# Output of a DFT surrogate for materials that may not exist (not calculations)

| Formula | Symmetry | System | Theory | Remark | Formation energy (charge -1, Fermi level at VBM) [eV] |
|---|---|---|---|---|---|
| AlGaInSb3 | No. 44 | manganese-for-indium substitution (Mn_In), in the growth limit that most favours this defect | ML-r2SCAN+rVV10 with HSE06 band edges | further charges may be stable | 1.02 |
| potassium pentavanadate | No. 157 | oxygen self-interstitial (O_i), in the growth limit that most favours this defect | ML-r2SCAN with HSE06 band edges | further charges may be stable | 4.56 |
| AlCuSeS | No. 9 | iodine-for-selenium substitution (I_Se), in the growth limit that most favours this defect | ML-r2SCAN with HSE06 band edges | further charges may be stable | 5.09 |
| GeSeS | No. 14 | chlorine-for-selenium substitution (Cl_Se), in the growth limit that most favours this defect | ML-r2SCAN+rVV10 with HSE06 band edges | further charges may be stable | 2.76 |
| chalcopyrite SnMgSb2 | - | nitrogen-for-tin substitution (N_Sn), in the growth limit that most favours this defect | ML-r2SCAN+rVV10 with HSE06 band edges | further charges may be stable | 3.73 |
| copper gallium oxide | No. 166 | magnesium-for-copper substitution (Mg_Cu), in the growth limit that most favours this defect | ML-r2SCAN with HSE06 band edges | further charges may be stable | 6.32 |
| CaTe2O5 | P21/c | interstitial H, in the growth that favours it most | ML-r2SCAN with HSE06 band edges | further charges may be stable | 4.54 |
| BeZnTe2 | Cm | Li on Zn's site, in the growth that favours it most | ML-r2SCAN+rVV10 with HSE06 band edges | further charges may be stable | 0.86 |
| Sn3MnLi4I12 | No. 12 | yttrium-for-lithium substitution (Y_Li), in the growth limit that most favours this defect | ML-r2SCAN+rVV10 with HSE06 band edges | further charges may be stable | 4.59 |
| gallium nitride | No. 216 | magnesium-for-gallium substitution (Mg_Ga), in the growth limit that most favours this defect | ML-r2SCAN with HSE06 band edges | further charges may be stable | 2.60 |
| GeO2 | P42/mnm | interstitial O, in the growth that favours it most | ML-r2SCAN with HSE06 band edges | further charges may be stable | 8.36 |
| CdAg2SiSe2S2 | No. 5 | bromine-for-selenium substitution (Br_Se), in the growth limit that most favours this defect | ML-r2SCAN with HSE06 band edges | further charges may be stable | 3.33 |
| Li2ScAlTe4 | I-42m | Li vacancy, in the growth that favours it most | ML-r2SCAN+rVV10 with HSE06 band edges | further charges may be stable | 1.50 |
| SnGa3NaP4 | No. 156 | silicon-for-phosphorus substitution (Si_P), in the growth limit that most favours this defect | ML-r2SCAN+rVV10 with HSE06 band edges | further charges may be stable | 1.14 |
| BeCd3Te4 | No. 215 | tellurium vacancy (V_Te), in the growth limit that most favours this defect | ML-r2SCAN with HSE06 band edges | further charges may be stable | 3.27 |
| CaIr2S2 | P3221 | F on S's site, in the growth that favours it most | ML-r2SCAN with HSE06 band edges | further charges may be stable | 2.95 |
| Mg3Se2S | Cc | S on Mg's site, in the growth that favours it most | ML-r2SCAN+rVV10 with HSE06 band edges | further charges may be stable | 4.60 |
| Al4SbAs3 | No. 215 | nitrogen-for-arsenic substitution (N_As), in the growth limit that most favours this defect | ML-r2SCAN+rVV10 with HSE06 band edges | further charges may be stable | 3.73 |
| Cu10Te4S13 | No. 8 | hydrogen interstitial (H_i), in the growth limit that most favours this defect | ML-r2SCAN with HSE06 band edges | further charges may be stable | 2.14 |
| BaHfP2O8 | No. 12 | chlorine-for-oxygen substitution (Cl_O), in the growth limit that most favours this defect | ML-r2SCAN with HSE06 band edges | further charges may be stable | 6.15 |
| CdSbTe2Cl | No. 62 | lithium-for-cadmium substitution (Li_Cd), in the growth limit that most favours this defect | ML-r2SCAN with HSE06 band edges | further charges may be stable | 0.92 |
| MgAg2SiSe4 | No. 82 | silver vacancy (V_Ag), in the growth limit that most favours this defect | ML-r2SCAN with HSE06 band edges | further charges may be stable | 1.09 |
| Al2K2Te3S | No. 5 | nitrogen-for-sulfur substitution (N_S), in the growth limit that most favours this defect | ML-r2SCAN with HSE06 band edges | further charges may be stable | 3.53 |
| Mo2SeS3 | P-6m2 | S vacancy, in the growth that favours it most | ML-r2SCAN+rVV10 with HSE06 band edges | further charges may be stable | 2.68 |
| Cu2CdSiTe2O2 | C2 | In on Cd's site, in the growth that favours it most | ML-r2SCAN with HSE06 band edges | further charges may be stable | 2.01 |
| Cu6Zn3Sn3Se4S8 | Cm | Li on Zn's site, in the growth that favours it most | ML-r2SCAN with HSE06 band edges | further charges may be stable | 0.61 |
| In2ZnSe2S2 | No. 1 | tin-for-zinc substitution (Sn_Zn), in the growth limit that most favours this defect | ML-r2SCAN+rVV10 with HSE06 band edges | further charges may be stable | 3.67 |
| Al3CuP2Po2 | No. 115 | polonium on the phosphorus site (Po_P), in the growth limit that most favours this defect | ML-r2SCAN with HSE06 band edges | further charges may be stable | 2.07 |
| CrNb2O8 | No. 1 | oxygen self-interstitial (O_i), in the growth limit that most favours this defect | ML-r2SCAN with HSE06 band edges | further charges may be stable | 4.50 |
| AlGa3As4 | No. 215 | hydrogen interstitial (H_i), in the growth limit that most favours this defect | ML-r2SCAN with HSE06 band edges | further charges may be stable | 3.11 |
| ScBiTe3 | No. 160 | tin-for-bismuth substitution (Sn_Bi), in the growth limit that most favours this defect | ML-r2SCAN+rVV10 with HSE06 band edges | further charges may be stable | 0.17 |
| MgTi3Zn3I6O25 | P-1 | N on O's site, in the growth that favours it most | ML-r2SCAN with HSE06 band edges | further charges may be stable | 6.20 |